## C<sub>14</sub>H<sub>28</sub>Co<sub>3</sub>N<sub>6</sub>O<sub>20</sub>P<sub>4</sub> in P-1, neutral N monovacancy (VN), N-rich limit
ML-r2SCAN+rVV10 results
defect formation enthalpy ΔH<sub>f</sub>: 2.13 eV

## Tl<sub>3</sub>ScO<sub>6</sub>(110) in Cmc2<sub>1</sub>, from the bulk band edges
ML-r²SCAN results
ionization potential: 6.28 eV

## Y<sub>2</sub>SnPt<sub>3</sub>Ga<sub>4</sub> in P-4m2
ML-r²SCAN results
shear modulus of elasticity: 28.1 GPa

## film of LaS on InP(001)
ML-r2SCAN with HSE06 band edges results
remark: this method failed a lab check
electron injection barrier: 0.32 eV

## Cs5Cd3RhPb2Cl18 in P21/c
ML-r2SCAN+rVV10 results
predicted band gap E<sub>g</sub>: 1.87 eV

## Y<sub>3</sub>Ag<sub>4</sub>InS<sub>8</sub> in R-3m
ML-r2SCAN+rVV10 results
electron effective mass: 0.264 mₑ

## WSi gate electrode on amorphous HfO<sub>2</sub>, with 7 interfacial O atoms per nm²
ML-r²SCAN results
remark: a learned potential made the glass
unrelaxed work of adhesion: 2.62 J/m²

## Bi<sub>4</sub>GeS<sub>7</sub> in P-3m1
ML-r2SCAN+rVV10 results
m<sub>h</sub>: 0.88 mₑ

## amorphous magnesium silicon tantalum oxide (Si/(Mg+Si+Ta) = 0.34, Ta/(Mg+Si+Ta) = 0.08)
an ML model of a learned potential results
density: 3.38 g/cm3

## BeTiN<sub>2</sub> in P-4m2
ML-r2SCAN+rVV10 results
electron effective mass: 0.63 mₑ

## SiAsSe<sub>3</sub> in R-3, interchange of one Si atom and one As atom, charge: 0
ML-r2SCAN+rVV10 results
total energy change on exchanging the positions of two nearby atoms: 1.66 eV

## Cu<sub>2</sub>Pd<sub>3</sub>O<sub>8</sub> in C2/m
ML-r²SCAN results
static k value: 13.0

## amorphous silicon magnesium lithium oxide (Si<sub>0.86</sub>Mg<sub>0.11</sub>Li<sub>0.03</sub>O<sub>1.845</sub>)
ML-r2SCAN with HSE06's shift results
remark: a learned potential made the glass; this method failed a lab check
predicted band gap energy by the Tauc method: 7.07 eV

## film of TaMoN on 4H-SiC(0001)
ML-r²SCAN results
interface energy E<sub>int</sub>: 0.31 J/m²

## MgF<sub>2</sub>(110) covered by Nb(110)
ML-r2SCAN+rVV10 with HSE06 band edges results
electron injection barrier: 2.53 eV

## amorphous As8S72Se20
ML-r²SCAN results
remark: a learned potential made the glass
static dielectric constant: 5.60

## SnV<sub>3</sub>W<sub>4</sub> in P-42m
ML-r²SCAN results
bulk elastic modulus: 241 GPa

## GaSI in P2<sub>1</sub>/c, Sb-for-S substitution (SbS)
an ML model of the study of a defect (r2SCAN+rVV10, against HSE06's band edges, with one trapped carrier's self-interaction removed) results
remark: further charges may be stable
formation energy of the defect with the Fermi level at mid-gap, under growth conditions that favour it: 1.06 eV

## Ru<sub>2</sub>HfSb(112) in I4/mmm
ML-r2SCAN+rVV10 results
E<sub>surf</sub>: 1.48 J/m²

## SrGa2O4 in P21/c
ML-r²SCAN results
electron effective mass: 0.37 mₑ

## Mg<sub>18</sub>Zr<sub>4</sub>Tl<sub>3</sub>Ag<sub>3</sub>Sn<sub>3</sub> in P3m1
ML-r²SCAN results
predicted band gap E<sub>g</sub>: 0.00 eV

## IrNb gate electrode on amorphous Al<sub>2</sub>O<sub>3</sub>
ML-r²SCAN results
remark: a learned potential made the glass
unrelaxed work of adhesion: 2.74 J/m²

## LaSc<sub>3</sub>TeAs<sub>4</sub>Se<sub>3</sub> in P4mm
ML-r2SCAN+rVV10 results
predicted band gap E<sub>g</sub>: 0.00 eV

## Y<sub>2</sub>MgSi<sub>2</sub> in P4/mbm
ML-r²SCAN results
shear modulus of elasticity: 67 GPa

## I4<sub>1</sub>/a BaMoO<sub>4</sub>(001) contacted by Pnnm CuSe<sub>2</sub>(010)
ML-r2SCAN+rVV10 with HSE06 band edges results
remark: this method failed a lab check
electron injection barrier: 2.70 eV

## GeMoO<sub>3</sub>(SeO<sub>3</sub>)·H<sub>2</sub>O in P-1
ML-r2SCAN+U and HSE06 results
static k value: 9.0

## CeZr<sub>7</sub>O<sub>16</sub>(001) in P1
ML-r²SCAN results
E<sub>surf</sub>: 1.30 J/m²

## Ba<sub>2</sub>InO in Cmcm
ML-r²SCAN results
predicted band gap E<sub>g</sub>: 0.00 eV

## C2/c SrGeO3(10-1) on Cmc21 Ba3Ti2O7(100)
ML-r2SCAN+rVV10 with HSE06 band edges results
E<sub>v</sub>(SrGeO<sub>3</sub>) - E<sub>v</sub>(Ba<sub>3</sub>Ti<sub>2</sub>O<sub>7</sub>): -2.24 eV

## In<sub>3</sub>Si<sub>2</sub>B<sub>6</sub>N<sub>11</sub> in F-43m, P-for-N substitution (PN)
ML-HSE06 results
remark: further charges may be stable
acceptor ionization energy (0/-1): 2.22 eV

## Sr<sub>3</sub>Zr<sub>5</sub>Cu<sub>4</sub>Si<sub>2</sub>As<sub>6</sub>(001) in C2
ML-r²SCAN results
work function Φ: 2.45 eV

## YIrGe<sub>2</sub> in P4/mnc
ML-r²SCAN results
enthalpy of formation: -0.83 eV per atom